Note: every value here is a machine-learned estimate of the named method's result; none was calculated or measured. Some random noise has been added.

In the case of an extra C atom between lattice sites at the junction of La2Ni3 and Si(110) (remark: an idealized interface), the segregation energy (minimum dopant energy over interface sites minus its energy within the semiconductor) from ML-estimated r2SCAN is -2.56 eV.
If ML-estimated r2SCAN is used for S at an interstitial site at the interface of IrSi (MnP type) on Si(110) (remark: an idealized interface), the resulting interfacial dopant segregation energy is -2.0 eV.
When interstitial Ag at the interface of Hf0.7Al0.3O1.59N0.18 on SiGe(001) (remark: an idealized interface; a learned potential made the glass) is treated with ML-estimated r2SCAN, the minimum segregation energy (interface minus semiconductor interior, at the most favourable site) is -2.0 eV.
ML-estimated r2SCAN puts the bulk-to-interface segregation energy for the Cu interstitial at the junction of TiC and Si(111) (remark: an idealized interface) at -1.71 eV.
Density functional theory with ML-estimated r2SCAN puts the segregation energy (energy change on moving the dopant from inside the semiconductor to its most stable interface site) for one Nb atom in an interstitial position in the interfacial region of Sn (white tin)/Si(110) (remark: an idealized interface) at -1.46 eV.
With exchange and correlation described by ML-estimated r2SCAN, the best-site segregation energy for substitutional Ge at the junction of MoNi4 (relaxed from COD 1523776) and Si(111) (remark: an idealized interface) is -0.23 eV.
The ML-estimated r2SCAN data give the solute segregation energy (energy with the dopant at its preferred interface site less that with it in the semiconductor) for the Nb2O5/Si(001) heterointerface hosting As at a site normally held by Si (remark: an idealized interface; a learned potential made the glass) as -0.3 eV.
Entry for the As-on-Si substitution at the interface between Ga and SiGe(001) (remark: an idealized interface): ML-estimated r2SCAN dopant segregation energy (positive if the dopant prefers the semiconductor interior to every interface site) = -0.91 eV.
Method: ML-estimated r2SCAN; property: segregation energy (energy change on moving the dopant from inside the semiconductor to its most stable interface site); structure: one Ga atom in place of a host Si atom at the Cr3Si/Si(110) interface (remark: an idealized interface); value: -1.0 eV.
Checked the ML-estimated r2SCAN bulk-to-interface transfer energy (dopant energy at the best interface site minus that in the semiconductor) for Zn at an interstitial site placed at the Hf3Si2 (U3Si2 type)-on-Si(111) interface (remark: an idealized interface) and got about -2.1 eV.
The ML-estimated r2SCAN number for the energy of segregation (dopant at the optimal interface site minus dopant in the semiconductor) of a single Te atom replacing Si located at the Si(111)/TaCr2 boundary (remark: an idealized interface) is about -1.42 eV.
Q: What is the ML-estimated r2SCAN segregation energy (best interface site versus semiconductor bulk, negative values favour pile-up) for the WSi2/SiGe(110) heterointerface hosting an extra Ni atom between lattice sites (remark: an idealized interface)? A: -1.75 eV.
